Machine-learning estimates, not calculations

Q: What does ML-predicted r2SCAN+rVV10 give for cubic TbN(100) grown on tetragonal LaOF(100)?
A: The work of separation is 0.98 J/m².

Task: estimate the ML-predicted r2SCAN+rVV10 result for cubic YPt₂(110) grown on rhombohedral NaYS₂(101̄4) (remark: this method failed a lab check: work of separation).
Answer: work of separation 1.57 J/m²

Q: What does ML-predicted r2SCAN+rVV10 give for rutile-type TiO₂(110) with a K(110) overlayer (remark: this method failed a lab check: a work of adhesion's change between two substrates)?
A: The work of separation is 1.32 J/m².

Task: estimate the ML-predicted r2SCAN+rVV10 result for cubic YIr₂(111) grown on tetragonal TiAl₃(101).
Answer: work of separation 4.05 J/m²

Task: estimate the ML-predicted r2SCAN+rVV10 result for cubic LuMg(111) grown on trigonal Ta₂N(0001).
Answer: work of separation 3.79 J/m²

Task: estimate the ML-predicted r2SCAN+rVV10 result for Fd-3m Ca2Ta2O7(100) on P4/nmm SnO(001).
Answer: work of separation 0.52 J/m²

Task: estimate the ML-predicted r2SCAN+rVV10 result for cubic Al(100) grown on hexagonal Mg(101̄0).
Answer: work of separation 1.58 J/m²

Task: estimate the ML-predicted r2SCAN+rVV10 result for rhombohedral TlBiTe₂(011̄2) grown on trigonal BeF₂(101̄1).
Answer: work of separation 0.41 J/m²

Task: estimate the ML-predicted r2SCAN+rVV10 result for hexagonal NbB₂(0001) grown on hexagonal GaN(0001)A (remark: this method failed a lab check: work of separation).
Answer: work of separation 4.34 J/m²

Q: What does ML-predicted r2SCAN+rVV10 give for Pm-3m AuZn(100) on P3121 BeF2(10-11) (remark: this method failed a lab check: work of separation)?
A: The work of separation is 0.6 J/m².

Q: What does ML-predicted r2SCAN+rVV10 give for orthorhombic KNbO₃(100) grown on cubic CaF₂(110)?
A: The work of separation is 0.69 J/m².

Q: What does ML-predicted r2SCAN+rVV10 give for cubic CoGa(110) grown on tetragonal TaP(001)?
A: The work of separation is 4.34 J/m².